Estimated by a model fitted to DFT

surrogate r2SCAN+rVV10 predicts that orthorhombic Ru2Si(100) on a tetragonal CuAl2(110) substrate has a work of separation W_sep of 4.89 J/m^2. surrogate r2SCAN+rVV10 predicts that monoclinic CoGe(100) on an α-V2C(110) substrate has a work of separation W_sep of 5.22 J/m^2. surrogate r2SCAN+rVV10 predicts that α-Pa(110) on a rhombohedral RbLuO2(10-14) substrate (remark: this method failed a lab check: work of separation) has a work of separation W_sep of 1.66 J/m^2. surrogate r2SCAN+rVV10 gives D0a TaNi3(010) on a rhombohedral Ni3C(01-12) substrate a work of separation W_sep of 5.27 J/m^2. surrogate r2SCAN+rVV10 gives hexagonal Nb5N6(0001) on a trigonal BaMg2As2(0001) substrate (remark: this method failed a lab check: work of separation) a work of separation W_sep of 2.22 J/m^2. surrogate r2SCAN+rVV10 predicts that a Mo(110) coating on TiAl-terminated antiperovskite-type Ti3AlN(111) (remark: this method has passed no lab check, and failed one on pairs that react) has a work of separation W_sep of 5.15 J/m^2. surrogate r2SCAN+rVV10 gives P63/mmc WB2(0001) on P63/mmc Sr(10-11) a work of separation W_sep of 2.41 J/m^2. surrogate r2SCAN+rVV10 gives L12 ThRh3(111) on a β-K2SO4(100) substrate (remark: this method failed a lab check: work of separation) a work of separation W_sep of 0.8 J/m^2. surrogate r2SCAN+rVV10 gives Pb(001) on LaInO3(010) (orthorhombic perovskite structure) (remark: this method failed a lab check: a work of adhesion's change between two substrates) a work of separation W_sep of 1.76 J/m^2. surrogate r2SCAN+rVV10 gives cubic RuAl(100) on a cubic Ag2O(100) substrate (remark: this method failed a lab check: work of separation) a work of separation W_sep of 3.97 J/m^2. surrogate r2SCAN+rVV10 gives B2 YAg(110) on a delafossite PtCoO2(01-12) substrate a work of separation W_sep of 3.31 J/m^2. surrogate r2SCAN+rVV10 gives P-3m1 Sc2C(01-11) on F-43m CdSe(110) (remark: this method failed a lab check: work of separation) a work of separation W_sep of 1.76 J/m^2. surrogate r2SCAN+rVV10 predicts that I4/mmm VNi3(101) on Cmce Ga(001) has a work of separation W_sep of 3.93 J/m^2. surrogate r2SCAN+rVV10 predicts that tetragonal CoSn2(100) on a cubic ScPt(111) substrate has a work of separation W_sep of 2.6 J/m^2. surrogate r2SCAN+rVV10 gives orthorhombic PtGe(011) on a fcc Au(110) substrate a work of separation W_sep of 2.11 J/m^2. surrogate r2SCAN+rVV10 gives orthorhombic TiGe2(111) on a cubic RbCl(110) substrate (remark: this method failed a lab check: work of separation) a work of separation W_sep of 0.26 J/m^2. surrogate r2SCAN+rVV10 predicts that R-3m KBiS2(10-14) on R-3 ZnPtF6(01-12) has a work of separation W_sep of 0.58 J/m^2. surrogate r2SCAN+rVV10 gives Pnma Pt2Ge3(201) on Pnma MoGe2(101) a work of separation W_sep of 2.58 J/m^2. surrogate r2SCAN+rVV10 gives R-3m Sb2Te3(0001) on R-3c Cr2O3(01-12) a work of separation W_sep of 0.46 J/m^2. surrogate r2SCAN+rVV10 gives hexagonal CuS(0001) on a cubic TiW(100) [bcc (100)] substrate a work of separation W_sep of 4.63 J/m^2. surrogate r2SCAN+rVV10 predicts that cubic ScF3(110) on a cubic BaSnO3(110) substrate has a work of separation W_sep of 2.27 J/m^2. surrogate r2SCAN+rVV10 gives orthorhombic Nb5B6(010) on a rhombohedral Bi2Te3(0001) substrate (remark: this method failed a lab check: work of separation) a work of separation W_sep of 2.35 J/m^2. surrogate r2SCAN+rVV10 gives P6/mmm SrPd5(0001) on Fm-3m NaCl(100) (remark: this method failed a lab check: work of separation) a work of separation W_sep of 0.62 J/m^2. surrogate r2SCAN+rVV10 predicts that hexagonal VB2(10-12) on a kesterite Cu2ZnGeTe4(001) substrate (remark: this method failed a lab check: work of separation) has a work of separation W_sep of 2.27 J/m^2. surrogate r2SCAN+rVV10 gives C2/m Ni3Sn4(20-1) on I4/mmm Ca4P2O(101) (remark: this method failed a lab check: work of separation) a work of separation W_sep of 1.22 J/m^2. surrogate r2SCAN+rVV10 gives Pu2C3-type Y2C3(110) on a TiSi2(001) [Cmcm] substrate a work of separation W_sep of 2.22 J/m^2. surrogate r2SCAN+rVV10 gives Ni(001) on N-ended Ti3AlN(001) (antiperovskite structure) (remark: this method has passed no lab check, and failed one on pairs that react) a work of separation W_sep of 4.01 J/m^2. surrogate r2SCAN+rVV10 gives tetragonal MnIr(112) on a D03 LaMg3(100) substrate a work of separation W_sep of 3.15 J/m^2. surrogate r2SCAN+rVV10 gives tetragonal Ti2N(210) on a cubic CrN(100) substrate (remark: this method failed a lab check: work of separation) a work of separation W_sep of 3.45 J/m^2. surrogate r2SCAN+rVV10 predicts that hexagonal Tc(0001) on a δ-ZnCl2(110) substrate (remark: this method failed a lab check: work of separation) has a work of separation W_sep of 0.96 J/m^2. surrogate r2SCAN+rVV10 gives monoclinic CoGe(001) on a cubic MgAu(100) substrate a work of separation W_sep of 2.73 J/m^2. surrogate r2SCAN+rVV10 gives a Tl(0001) coating on rock salt-type TaC(110) (remark: this method has passed no lab check, and failed one on pairs that react) a work of separation W_sep of 1.93 J/m^2.